crystal; symmetry; case; method; remark; result
Ni2InNbO6; R3; -; ML-r2SCAN+U; -; estimated band-gap energy 3.17 eV
P63/mmc C (0001)/P-3m1 Mg3Nb6O11 (01-12) Schottky contact; -; -; ML-r2SCAN+rVV10 with HSE06 band edges; this method failed a lab check; φ_Bn 0.61 eV
PbLa5Te4; I4/m; -; ML-r2SCAN+rVV10; -; formation enthalpy -1.69 eV/atom
Y2O3; P3121; (10-10) slab; ML-DFT-r2SCAN; -; specific surface energy 1.36 J/m^2